These calculated values have been blurred a little, so none is exact

Compound  Symmetry  System  Theory  Result
GaN  -  Ga vacancy neighboring substitutional Sn on the Ga site  approximate DFT-HSE06  pair binding energy for Sn_Ga⁺ + V_Ga⁻ -> (Sn_Ga-V_Ga)⁰ (energy released on pairing) 0.51 eV
monoclinic HfO2  P21/c, No. 14  Cu interstitial defect neighboring substitutional Si on the Hf site  approximate DFT-HSE06  pair binding energy for Si_Hf⁻ + Cu_i⁺ -> (Si_Hf-Cu_i)⁰ (energy released on pairing) 1.63 eV